Estimates for ideal, clean interfaces

Task: estimate the estimated r²SCAN+rVV10 result for Mo5Ge3(101) on top of YPd3(111).
Answer: work of separation 3.2 J/m²

Q: What does estimated r²SCAN+rVV10 give for LaCu2(0001) on top of FeNi3(111)?
A: The work of separation is 3.5 J/m².

Q: What does estimated r²SCAN+rVV10 give for VB2(10-11) on top of PaIr3(100)?
A: The work of separation is 4.3 J/m².

Q: What does estimated r²SCAN+rVV10 give for Ag2SeO4(001) on top of trigonal La2O3(0001)?
A: The work of separation is 0.9 J/m².

Task: estimate the estimated r²SCAN+rVV10 result for PdSb2(100) on top of Cu3Au(111).
Answer: work of separation 1.7 J/m²

Task: estimate the estimated r²SCAN+rVV10 result for R32 Ni3Se2(01-12) on Fm-3m Rb2PtCl6(110) (remark: this method failed a lab check: work of separation).
Answer: work of separation 0.2 J/m²

Q: What does estimated r²SCAN+rVV10 give for P63/mmc Sr(0001) on Fd-3m LaRu2(111)?
A: The work of separation is 1.5 J/m².

Task: estimate the estimated r²SCAN+rVV10 result for Ta3N5(001) on top of NaTmS2(0001).
Answer: work of separation 1.1 J/m²

Task: estimate the estimated r²SCAN+rVV10 result for the SiO2(101) (α-cristobalite type)–CuZn(110) interface (remark: this method failed a lab check: a work of adhesion's change between two substrates).
Answer: work of separation 0.3 J/m²

Q: What does estimated r²SCAN+rVV10 give for F-43m InAs(100) on I41/amd ZrSiO4(110)?
A: The work of separation is 0.5 J/m².

Task: estimate the estimated r²SCAN+rVV10 result for Ru5Si3(010) on top of NiSb2(010).
Answer: work of separation 3.1 J/m²

Q: What does estimated r²SCAN+rVV10 give for Ir(111) on top of hexagonal CdS(10-10) (remark: this method failed a lab check: work of separation)?
A: The work of separation is 1.7 J/m².